* Co3Mo/amorphous HfSiO4 gate stack: ML-r²SCAN (remark: a learned potential made the glass) unrelaxed work of separation 1.3 J/m²
* ScFrO2 [P212121], (010) slab: ML-r²SCAN surface energy 0.8 J/m2
* SrO(100) (Fm-3m)/La2O3(0001) (P-3m1) heterointerface: ML-r2SCAN+rVV10 with HSE06 band edges valence offset (film less substrate) 0.4 eV
* Er3CoGaS7 [P1]: ML-DD-RSH-CAM with spin-orbit coupling (remark: 4f levels left out) estimated band gap 2.7 eV